Estimates, from a fitted model

# ML-estimated band gap energy [eV]; ML-estimated rigidity modulus [GPa]; ML-estimated static relative permittivity; ML-estimated Young's modulus [GPa]
orthorhombic Ga1 O9 P1 Tb4 (No. 41), 5.08 59 13.7 155
CsLu₇Se₁.₆₅S₉.₃₅, 2.19 30 12.8 76
Ba₂As₁.₉₈P₀.₀₂Se₅, 1.49 16 17.7 40.0
Ru₀.₇Cl₀.₃S₁.₉₆, 1.40 64 12.9 157
Br2 Ca3 O2, 5.92 27 9.5 68
Be2 O10 Si1 Te3, 4.48 36 11.2 88
Cd4 P2 Sb2 Si1, 0.93 25 17.8 64
Fe2 In1 O6 Y1, 1.83 73 18.2 194